Estimates from a network trained on simulations for known or invented materials (not simulated directly).

| compound | space group | theory | longitudinal sound velocity [km/s] |
|---|---|---|---|
| MgScNiPt3 | R-3m | ML-r2SCAN | 4.63 |
| B10C4Ga | P2_1/c | ML-r2SCAN | 10.16 |
| C12H11ClFeO | P2_1 | ML-r2SCAN+rVV10 | 3.54 |
| Sr3Au2Sn | Cmmm | ML-r2SCAN | 3.05 |
| BaGaSc | P4/nmm | ML-r2SCAN | 3.55 |
| Pd5TiZn2 | I4/mmm | ML-r2SCAN | 5.10 |
| Cu2TiZn3 | P6/mmm | ML-r2SCAN | 5.45 |
| AuSb2Sm | P4/nmm | ML-r2SCAN+rVV10 | 3.51 |